ML estimates for known or invented materials:

[ML-r2SCAN+rVV10] Ba1 F1 Li1 S1 in P4/nmm: hole mass (in the ab plane) = 1.0 m_e
[ML-r²SCAN] Al1 Au1 Hg1 Ho1 in Pmmm: interband ε2 (2 eV) = 18
[ML-GGA-PBEsol] Si3Sb4As3Ir10 in P-1: volume = 17 Å³/atom
[ML-r²SCAN] Dy1 O6 Sc1 Sr3 in R3̄c: bulk over shear modulus = 1.7